Machine-learning estimates, not calculations

With estimated r2SCAN+rVV10, we obtain for P$\bar{3}$m1 CaZn$_2$As$_2$(0001) on Fm$\bar{3}$m CsF(100) an interfacial work of separation of 0.39 J/m^2.
Calculations on Ibam Ti$_6$Ge$_5$(110) on P31c Ge$_3$N$_4$(10$\bar{1}$0) with estimated r2SCAN+rVV10 (remark: this method failed a lab check: work of separation) yield an interfacial work of separation of 3.21 J/m^2.
With estimated r2SCAN+rVV10, we obtain for P$\bar{3}$m1 ZrTe$_2$(0001) on R$\bar{3}$m Ba$_2$PCl(0001) (remark: this method failed a lab check: work of separation) an interfacial work of separation of 0.23 J/m^2.
Calculations on P4$_2$/mnm IrO$_2$(110) on Fm$\bar{3}$m ScSe(100) with estimated r2SCAN+rVV10 yield an interfacial work of separation of 3.56 J/m^2.
With estimated r2SCAN+rVV10, we obtain for Im$\bar{3}$m Ta(100) on R$\bar{3}$m Th$_3$N$_4$(0001) (remark: this method failed a lab check: work of separation) an interfacial work of separation of 3.07 J/m^2.
With estimated r2SCAN+rVV10, we obtain for P21/m HfTe3(001) on P63/mmc GaSe(0001) (remark: this method failed a lab check: work of separation) an interfacial work of separation of 0.25 J/m^2.
Calculations on I4/mcm Ta$_2$Si(112) on I4$_1$/amd TbPO$_4$(110) with estimated r2SCAN+rVV10 (remark: this method failed a lab check: work of separation) yield an interfacial work of separation of 1.63 J/m^2.
With estimated r2SCAN+rVV10, we obtain for Pnma MoGe$_2$(001) on Pm$\bar{3}$m NbO(100) an interfacial work of separation of 3.71 J/m^2.
Calculations on P6$_3$/mmc Hf(10$\bar{1}$0) on R$\bar{3}$m RbDyS$_2$(10$\bar{1}$4) with estimated r2SCAN+rVV10 (remark: this method failed a lab check: work of separation) yield an interfacial work of separation of 1.74 J/m^2.
Calculations on P4/mmm TaRu(110) on F$\bar{4}$3m CdTe(100) with estimated r2SCAN+rVV10 (remark: this method failed a lab check: work of separation) yield an interfacial work of separation of 2.05 J/m^2.
With estimated r2SCAN+rVV10, we obtain for R$\bar{3}$ Pd$_{20}$Te$_7$(01$\bar{1}$2) on I4/mmm Sr$_3$Ti$_2$O$_7$(001) (remark: this method failed a lab check: work of separation) an interfacial work of separation of 0.9 J/m^2.
Calculations on Fm$\bar{3}$m Au(100) on P6$_3$/mmc Cd(10$\bar{1}$0) with estimated r2SCAN+rVV10 yield an interfacial work of separation of 2.28 J/m^2.